Crystal & Space group & Theory & E_form [eV atom⁻¹] \\
\hline
ZrAsB2 & Pnma & ML-r²SCAN & -0.60 \\